Machine-learning estimates (not first-principles results):

Q: What does ML-r²SCAN give for NdLuO2I2 (Fmm2) (remark: 4f levels left out)?
A: The estimated band-gap energy is 3.81 eV.

Task: estimate the ML-r²SCAN result for Hf11Al2Zn2Hg2N7 (P-6m2).
Answer: plasma frequency 3.20 eV

Task: estimate the ML-r²SCAN result for a-Pb57P11Se32 (remark: a learned potential made the glass).
Answer: ε(0) 30.0

Q: What does ML-HSE06 give for RbMgPO4 (Pna21)?
A: The estimated band-gap energy is 6.32 eV.

Q: What does ML-r2SCAN+rVV10 with HSE06 band edges give for the cubic BP(110)/tetragonal AgLaOS(001) heterojunction?
A: The barrier height for holes going from BP to AgLaOS is -0.68 eV.

Task: estimate the ML-r2SCAN with HSE06 band edges result for Mg on Al's site in AlF3 (Cmcm) (remark: further charges may be stable).
Answer: (0/-1) thermodynamic transition level above the valence band edge 3.23 eV

Task: estimate the ML-HSE06 with spin-orbit coupling where it matters, averaged at 300 K, over all directions result for AgTaO3 (P-1) (carriers: holes).
Answer: avg. m_h* at the HSE06 level 2.43 m0

Task: estimate the ML-r²SCAN result for Pd4PtCu5 (P4/mmm).
Answer: shear modulus G 51 GPa

Q: What does ML-HSE06 give for Sr10O4(SbO3)3(SbO4) (P1, #1)?
A: The estimated band-gap energy is 3.12 eV.

Q: What does ML-r2SCAN with HSE06 band edges give for the La_Ba defect in BZO (Pm-3m, #221) (in the growth that favours it most) (remark: further charges may be stable)?
A: The E_form (E_F at midgap) is -1.55 eV.

Q: What does ML-r²SCAN give for Hf4AgIrS3O9 (C2/c, #15)?
A: The hole effective mass m_h* is 1.73 m0.

Task: estimate the ML-r²SCAN result for PdGa5 on CdSe(0001).
Answer: interfacial energy 0.18 J/m2

Task: estimate the ML-r2SCAN with HSE06 band edges result for ZnTe(001) contacted by ErGa3 (remark: this method failed a lab check; 4f levels left out).
Answer: barrier height Φ_Bn 0.83 eV

Q: What does ML-r²SCAN give for Ga17MnV11 (Cm, #8)?
A: The ΔH_f is -0.23 eV atom⁻¹.

Task: estimate the ML model of a learned potential result for a-(MgO)0.524(Al2O3)0.19(TiO2)0.143(SiO2)0.143.
Answer: ρ_mass 2.98 g/cc

Task: estimate the ML-r2SCAN+rVV10 with HSE06 band edges result for 1L-PbI2 supported on Tl(10-10) (remark: this method failed a lab check).
Answer: barrier height Φ_Bn -0.39 eV